Estimated by a model fitted to DFT

compound; functional; remark; work of separation [J/m²]
TiSi2(021) (Cmcm)/cubic MgS(100) stack; surrogate r²SCAN+rVV10; this method failed a lab check: work of separation; 0.4
hexagonal LaGa2(0001)/monoclinic Pt3Si(11-1) stack; surrogate r²SCAN+rVV10; -; 3.5
P42/mnm RuO2(100) on P63/mmc NbSe2(0001); surrogate r²SCAN+rVV10; -; 0.4
orthorhombic NiSi(111)/hexagonal AuSn(0001) stack; surrogate r²SCAN+rVV10; -; 2.5